Calculated results with some random noise added

approximate HSE06 predicts that Mg on Ga's site next to a vacancy of Ga in wurtzite GaN (P63mc) (remark: Mg_Ga–v_Ga can rearrange into a lower defect) has a transition level above valence band (-2/-3) of 2.68 eV.

approximate HSE06 gives the Mg-Si pair (Mg_{B}–Si_{B}) in BN (boron nitride) (F4̄3m) a transition level above valence band (+1/0) of -0.53 eV.

approximate HSE06 predicts that Mg on Si's site next to Si on N's site in beta-Si3N4 (P63/m) has a transition level above valence band (-1/-2) of 3.03 eV.

approximate HSE06 predicts that the N-Sc pair (N_{O}–Sc_{Hf}) in HfO₂ (hafnium oxide) (Pca2₁) has a transition level above valence band (+2/+1) of 2.03 eV.

approximate HSE06 gives the B-vacancy pair (B_{Al}–V_{Al}) in wurtzite aluminum nitride (remark: B_Al–v_Al can rearrange into a lower defect) a transition level above valence band (+1/0) of 0.98 eV.

approximate HSE06 gives the Al-Mg pair (Al_{Hf}–Mg_{Hf}) in HfZrO₄ (HZO) (Pc) (alloy with ordered site occupancy) (remark: the host may rearrange around Al_Hf–Mg_Hf(+1); a lower state of Al_Hf–Mg_Hf(+1) may be missing; the host may rearrange around Al_Hf–Mg_Hf(0)) a transition level above valence band (+1/0) of 0.77 eV.

approximate HSE06 gives the Ge-N pair (Ge_{Zr}–N_{O}) in monoclinic zirconia (remark: the host may rearrange around Ge_Zr–N_O(+7); Ge_Zr–N_O(+7) may not be converged; Ge_Zr–N_O(+5) has rearranged away from the named sites) a transition level above valence band (+7/+5) of 0.37 eV.

approximate HSE06 predicts that the Si-Zr pair (Si_{Y}–Zr_{Y}) in bixbyite yttrium oxide has a transition level above valence band (-1/-2) of 5.45 eV.

approximate HSE06 gives C on Al's site next to a vacancy of Al in alpha-Al2O3 (R-3c) a transition level above valence band (+2/+1) of 0.52 eV.

approximate HSE06 gives the N-W pair (N_{S}–W_{Mo}) in 2H-molybdenum disulfide (P6₃/mmc) a transition level above valence band (0/-1) of 0.18 eV.

approximate HSE06 predicts that a vacancy of Ge next to interstitial H in α-quartz GeO2 (P3121) (remark: v_Ge–H_i can rearrange into a lower defect) has a transition level above valence band (0/-1) of 2.94 eV.

approximate HSE06 predicts that the F-Ga pair (F_{O}–Ga_{Sn}) in rutile tin dioxide has a transition level above valence band (+1/0) of 0.57 eV.

approximate HSE06 predicts that the F-Sc pair (F_{O}–Sc_{Mg}) in rock salt magnesium oxide has a transition level above valence band (+2/+1) of 5.44 eV.

approximate HSE06 predicts that P on Si's site next to interstitial H in diamond cubic Si (Fd-3m) has a transition level above valence band (+2/0) of -0.05 eV.

approximate HSE06 gives the Ge-vacancy pair (Ge_{Si}–V_{Si}) in 4H-silicon carbide (remark: Ge_Si–v_Si can rearrange into a lower defect) a transition level above valence band (-1/-2) of 2.26 eV.

approximate HSE06 predicts that the C-F pair (C_{O}–F_{O}) in β-gallium oxide has a transition level above valence band (+1/-1) of 3.09 eV.

approximate HSE06 gives the As-P pair (As_{Si}–P_{Ge}) in zinc blende SiGe (alloy with ordered site occupancy) (remark: As_Si–P_Ge can rearrange into a lower defect) a transition level above valence band (+1/0) of 0.83 eV.

approximate HSE06 gives Mg on Ti's site next to a vacancy of Sr in tetragonal SrTiO3 (I4/mcm) (remark: sensitive to the host's soft mode; the perfect host can distort, which the reference lacks; the host may rearrange around Mg_Ti–v_Sr(0); Mg_Ti–v_Sr(-4) may not be converged) a transition level above valence band (0/-4) of 0.52 eV.

approximate HSE06 gives a Cu dopant on a Zn site in B4 zinc oxide a transition level above valence band (+1/0) of 0.79 eV.

approximate HSE06 gives C on O's site next to a vacancy of O in α-quartz SiO2 (P3221) (remark: C_O–v_O(+2) has rearranged away from the named sites; the host may rearrange around C_O–v_O(+2); a lower state of C_O–v_O(+2) may be missing; C_O–v_O(+2) may not be converged; C_O–v_O(+1) has rearranged away from the named sites) a transition level above valence band (+2/+1) of 0.88 eV.